Formula; Symmetry; Theory; Result
lithium cerium arsenide (Li2CeAs2); P1; ML-HSE06 hybrid DFT; high-frequency dielectric constant ε_∞ 12.6
AgVNO5; P21/c; ML-HSE06 hybrid DFT; high-frequency dielectric constant ε_∞ 3.81
KNi(CN)2Br; I4/mmm; ML-HSE06 hybrid DFT; high-frequency dielectric constant ε_∞ 2.95
Ag2InBO4; I-4; ML-HSE06 hybrid DFT; high-frequency dielectric constant ε_∞ 4.40
platinum molybdenum sulfide (Pt31MoS32); Imm2; ML-HSE06 hybrid DFT; high-frequency dielectric constant ε_∞ 10.7
TaInCoTe2Pb; P31; ML-HSE06 hybrid DFT; high-frequency dielectric constant ε_∞ 18.6
lanthanum copper oxide (LaCu2O4); C2/c; ML-HSE06 hybrid DFT; high-frequency dielectric constant ε_∞ 5.91
potassium silver gold hydride (K2AgAuH6); I4/mmm; ML-r2SCAN meta-GGA; high-frequency dielectric constant ε_∞ 4.89
ordered Ba0.5Sr0.5Ga2GeO6; C2/c; ML-r2SCAN meta-GGA; optical dielectric constant calculated with r2SCAN 3.05
NiS2F2; P-1; ML-r2SCAN and r2SCAN+rVV10; high-frequency dielectric constant ε_∞ 5.77
NaTa3Al6Se14O3; Cc; ML-r2SCAN meta-GGA; optical dielectric constant calculated with r2SCAN 5.36
CuNbO3; R-3c; ML-r2SCAN meta-GGA; optical dielectric constant calculated with r2SCAN 11.8
barium calcium cadmium selenide (BaCaCdSe3); Cmcm; ML-r2SCAN and r2SCAN+rVV10; high-frequency dielectric constant ε_∞ 5.55
vanadium oxide (V2O5); C2/c; ML-HSE06 hybrid DFT; high-frequency dielectric constant ε_∞ 6.96
mercury gallium selenide (HgGa2Se4); I-4; ML-r2SCAN meta-GGA; optical dielectric constant calculated with r2SCAN 7.53
PbSiO3; Ibam; ML-r2SCAN meta-GGA; optical dielectric constant calculated with r2SCAN 3.78
Cu2SrSiTe3S; P21; ML-r2SCANh; high-frequency dielectric constant ε_∞ 7.41
Ba4Y3PuCu4Se12; Cmcm; ML-HSE06 hybrid DFT; high-frequency dielectric constant ε_∞ 6.69
yttrium aluminum nitride (YAl3N4); Pmn21; ML-HSEsol; high-frequency dielectric constant ε_∞ 4.70
barium zinc sulfide (Ba2ZnS3); Pnma; ML-r2SCAN meta-GGA; optical dielectric constant calculated with r2SCAN 5.01
CaIr(AsO4)2; I-4m2; ML-r2SCAN meta-GGA; optical dielectric constant calculated with r2SCAN 5.33
TlZn14CrAgS17; Imm2; ML-r2SCANh; high-frequency dielectric constant ε_∞ 5.70
BaSrNiWO6; P4/nmm; ML-HSE06 hybrid DFT; high-frequency dielectric constant ε_∞ 4.36
Tl2PbZrS4; C2/c; ML-HSE06 hybrid DFT; high-frequency dielectric constant ε_∞ 8.8
strontium lead tin oxide (Sr3PbSn4O12); R3m; ML-r2SCAN meta-GGA; optical dielectric constant calculated with r2SCAN 4.35
CdCN3H6Cl3; C2/c; ML-HSE06 hybrid DFT; high-frequency dielectric constant ε_∞ 2.77
ordered Bi2Te2.5S0.5; R-3m; ML-r2SCAN and r2SCAN+rVV10; high-frequency dielectric constant ε_∞ 21.5
Sc3BeInTe3S4; Pbcm; ML-r2SCAN meta-GGA; optical dielectric constant calculated with r2SCAN 8.2
CaSi2O5; Cmce; ML-r2SCAN meta-GGA; high-frequency dielectric constant ε_∞ 3.13
copper indium gallium oxide (Cu2InGaO5); P63/mmc; ML-HSE06 hybrid DFT; high-frequency dielectric constant ε_∞ 4.22
SrAg2SnF8; P2/m; ML-r2SCAN meta-GGA; high-frequency dielectric constant ε_∞ 2.47
silver zinc indium telluride (AgZn2InTe4); R3; ML-r2SCAN and HSE06; high-frequency dielectric constant ε_∞ 7.96